At the ML-r2SCAN and r2SCAN+rVV10 level, BaI$_2$ in P4$_2$/mnm, #136 shows a static dielectric constant ε$_0$ of 6.52.

At the ML-r²SCAN level, SrScGaSn$_2$(110) in I4mm, #107 shows a work function Φ of 3.74 eV.

At the ML-r2SCAN+U and HSE06 level, KFeS$_2$ in P4/nmm, #129 shows an electronic contribution to the dielectric constant of 4.82.

At the ML-r2SCAN+rVV10 level, the Pm$\bar{3}$m ScAl$_3$(110)/P6$_3$/m Ba$_4$Ta$_2$O$_9$(0001) interface (remark: this method failed a lab check) shows a separation work of 0.95 J/m².